Estimates, from a fitted model

Each compound, then its ML-estimated bandgap [eV]
AsAlS$_3$ | 2.5
CdInGaSe$_4$ (cadmium indium gallium selenide) | 2.1
Zn$_2$CsBBr$_2$O$_3$ | 6.0
Na2CdSn0.8Ge0.2S4 (I-4) | 2.6
Mo$_{0.86}$W$_{0.14}$O$_{0.28}$Se$_{1.72}$ | 1.5
Ce$_{0.01}$La$_{0.99}$Cl$_3$ (cerium lanthanum chloride) | 6.7
Tl$_{0.9}$Rb$_{0.1}$F$_3$ (thallium rubidium fluoride) | 4.0
Hf0.25Ti0.75N1.33 | 1.0
SrMgCd2Se4 | 2.4
Ir$_{0.01}$Ni$_{0.99}$H$_2$O$_2$ | 3.3
BaNaHoS$_3$ (barium sodium holmium sulfide) | 3.5
Hg$_6$Ag$_9$Ga$_3$P$_2$Se$_{20}$ | 1.3
Sr$_{0.98}$Ba$_{0.02}$SnO$_3$ (strontium barium tin oxide) | 4.2
Rb$_2$TlBi$_{0.25}$Sb$_{0.75}$Br$_6$ | 2.0
K$_2$Ba$_2$W$_3$O$_{12}$ | 4.2
Sn$_2$As$_{0.7}$S$_{0.3}$B | 0.70
Lu0.2Tb0.8VO4 | 3.6
Tb$_4$Al$_{0.75}$Ga$_{0.25}$SbS$_9$ | 2.2
Cs$_3$Li$_3$Au$_4$S$_{17}$ (cesium lithium gold sulfide) | 1.9
Ag$_2$CdSi$_2$S$_6$ | 2.8
In$_{0.204}$Ga$_{0.796}$As$_{0.58}$Sb$_{0.42}$ | 0.64
CuCr$_{0.88}$Ga$_{0.12}$Se$_2$ (copper chromium gallium selenide) | 0.8
Sn$_{0.96}$Sb$_{0.04}$S$_2$ | 2.1
P$_2$Br | 2.1
Zn$_2$Si$_4$O$_9$F$_2$ | 6.8
CdSe$_{0.48}$S$_{0.52}$ | 2.0
Mn$_{0.94}$Zn$_{0.06}$SiN$_2$ | 3.7
NaRh$_{0.95}$Pt$_{0.05}$O$_2$ (sodium rhodium platinum oxide) | 1.7
MnGeO$_6$H$_6$ | 4.1
Cd$_3$Mg$_{13}$K$_2$Te$_{19}$Ge | 2.0
BaLa$_{1.96}$Pr$_{0.04}$NiO$_5$ | 2.3
YSe0.9Te0.1BO2 | 3.1